Estimates for ideal, clean interfaces

Pb(001)/MoN-terminated MoN(11−20) interface by ML-predicted r2SCAN+rVV10 (remark: this method has passed no lab check, and failed one on pairs that react) => interface separation energy 1.42 J m-2
orthorhombic ZnSiN2(100) with a trigonal AgScSe2(10-12) overlayer by ML-predicted r2SCAN+rVV10 => work of separation per unit area 0.97 J m-2